Output of a DFT surrogate (not calculations).

1. B6CaO18Sr6Te [No. 148]: ML-HSE06, on the structure from r2SCANh electronic permittivity in HSE06 3.10
2. Zn0.0625Cd0.9375Te/InSb on CdTe(001): ML-HSE06 with spin–orbit coupling (remark: this method failed a lab check) electron barrier from the first layer into the second -0.47 eV